Machine-learning estimates, not calculations

estimated r²SCAN run on cuprite Cu2O, interstitial vanadium diffusion, net charge 0 finished: migration barrier = 0.69 eV
ML-predicted HSE06 run on HfZrO4 (space group Pc), complex of strontium substituting for hafnium and tungsten in place of one hafnium atom, an ordered alloy finished: binding energy of the complex formed via Sr_Hf(-2) + W_Hf(-2) → Sr_Hf–W_Hf(-4) = -0.32 eV
ML-HSE06 run on zinc-blende GaAs, Re_Ga-H_i complex (remark: shallow levels aren't counted) finished: +1/0 ionization level above the VBM = 0.88 eV
ML-estimated HSE06 run on fluorite CaF2, Na at an interstitial site immediately neighbouring a single Nb atom replacing Ca finished: association energy for Nb_Ca(0) + Na_i(+1) → Nb_Ca–Na_i(+1) = 0.39 eV
ML-estimated HSE06 run on zircon-type ZrSiO4, single Nb atom replacing Zr and the H interstitial side by side finished: energy gain upon Nb_Zr(+1) + H_i(+1) → Nb_Zr–H_i(+2) = -0.28 eV
ML-HSE06 run on quartz-type GeO2, Be-on-Ge substitution directly beside one C atom in place of a host O atom finished: defect-pair binding energy for Be_Ge(0) + C_O(+3) → Be_Ge–C_O(+3) = 6.16 eV
ML-estimated HSE06 run on α-Al2O3, 1NN complex of the W_Al substitutional defect with a single Se atom replacing O (remark: shallow levels aren't counted) finished: ε(+2/+1) − E_V = 3.46 eV
ML-predicted HSE06 run on romarchite (SnO), substitutional Mg on the Sn site adjacent to substitutional P on the O site (remark: shallow levels aren't counted) finished: E_C − ε(0/-1) = 0.29 eV
surrogate HSE06 run on wurtzite GaN (space group P63mc), Y_Ga substitutional defect and the Li_Ga substitutional defect on neighbouring sites finished: defect-pair binding energy for Li_Ga(0) + Y_Ga(0) → Li_Ga–Y_Ga(0) = 0.35 eV
ML-predicted HSE06 run on bulk 2H-WSe2, nearest-neighbor pair of a F interstitial and Zr on the W site (remark: shallow levels aren't counted) finished: 0/-1 transition level relative to the CBM (downward) = 1.36 eV
ML-estimated r2SCAN run on ZrO2, Mn_int carrying total charge +1, tetragonal finished: diffusion barrier = 2.08 eV
ML-predicted HSE06 run on 4H-SiC, Bi on Si's site next to interstitial Cr (remark: shallow levels aren't counted) finished: (+2/+1) level measured from the valence band maximum = 1.55 eV